Estimates, from a fitted model

Columns: ML-estimated bulk modulus B [GPa]; ML-estimated atomic volume [Å³]; ML-estimated total thermal conductivity [W/m·K]; ML-estimated highest phonon frequency [cm^-1]
Si0.2TeAg0.8: 37 27.8 0.36 360
F2HMn: 57 11.29 3.2 1300
BiIn2Te4: 24 34.1 0.62 170
TlBiO2: 28 19.65 1.9 500
GeH2O5V: 74 9.99 3.2 2300
TaMo2: 260 16.57 71 300
Li0.75Ti0.25Fe1.33Sb: 76 16.24 2.6 380
Li2O4Ta: 90 10.72 2.4 840